# Approximate values from a learned model for possibly hypothetical materials

| crystal | space group | system | method | remark | result |
|---|---|---|---|---|---|
| Sr3Pd3Ag4 | Amm2 | - | ML-r²SCAN | - | intraband plasma frequency 3.73 eV |
| CrMoPt8W2 | Imm2 | - | ML-r²SCAN | - | formation enthalpy -0.33 eV/atom |
| Cu3Tl4O6F6 | Cm | - | ML-r²SCAN | - | effective mass of electrons 0.42 m0 |
| Rb2PtH6 | Cmc21 | - | ML-r²SCAN | - | optical permittivity ε_opt 2.78 |
| Cs2PdF6 | P42/mnm | - | ML-r²SCAN | without LO-TO splitting | ω_max(Γ) 605 cm⁻¹ |
| Cu8Pt4Sc3O18 | Pm-3m | - | ML-r²SCAN | - | formation enthalpy -1.30 eV/atom |
| Ca2N on Si(110) | - | - | ML-r²SCAN with HSE06 band edges | this method failed a lab check | n-SBH 0.57 eV |
| La6AgIn2 | P-62m | - | ML-r²SCAN | - | formation enthalpy -0.36 eV/atom |
| BaPdAs2 | Fm-3m | - | ML-r²SCAN | - | formation enthalpy -0.77 eV/atom |
| GaBi3O6 | P21 | (001) face | ML-r²SCAN+rVV10 | - | IP 5.52 eV |
| Ta3Al2 | P4/mbm | (111) face | ML-r²SCAN | - | WF 4.40 eV |
| Zr3GaP | Cmcm | zirconium vacancy migration, path: the easiest | ML-r²SCAN on a learned potential's paths | - | E_m 1.89 eV |
| Ni3Fe2Sb(PO4)6 | R3 | - | ML-r²SCAN+U | - | intraband plasma frequency 0.60 eV |
| ZnBe4O5 | Imm2 | titanium-on-zinc substitution, under the most favorable growth conditions for the defect | ML-r²SCAN with HSE06 band edges | further charges may be stable | defect formation enthalpy with the Fermi energy at midgap 1.14 eV |
| MgB4As4S | I-4 | (210) face | ML-r²SCAN+rVV10 | - | IP 5.20 eV |
| Ba2CaIr | Immm | - | ML-r²SCAN+rVV10 | - | estimated VBM–CBM gap 0.00 eV |
| Cu(001)–Ti-terminated TiB2(0001) (aluminium diboride structure) interface | - | - | ML-r²SCAN+rVV10 | this method failed a lab check | W_sep 4.44 J/m^2 |
| NbO on InGaAs2(110) | - | - | ML-r²SCAN | - | interfacial energy γ -0.22 J/m^2 |
| Re(0001)–BaO(001) (rock salt structure) interface | - | - | ML-r²SCAN+rVV10 | this method failed a lab check | W_sep 1.03 J/m^2 |
| Ca2TiO4 | I-42d | F on O's site | ML-r²SCAN with HSE06 band edges | further charges may be stable | (+/0) charge transition level above the VBM 4.46 eV |
| Sr3Sc2MoO9 | P-3m1 | - | ML-r²SCAN | - | estimated VBM–CBM gap 2.15 eV |
| crystalline NbRu on top of Al2O3, with 4.5 O/nm² at the interface | - | - | ML-r²SCAN | a learned potential made the glass | unrelaxed work of adhesion 2.46 J/m^2 |
| GaCrF3 | P-1 | - | ML-HSE | - | estimated VBM–CBM gap 1.86 eV |
| Bi2Se3 | Pnma | iodine-on-selenium substitution | ML-HSE | further charges may be stable | (+/0) charge transition level above the VBM 1.51 eV |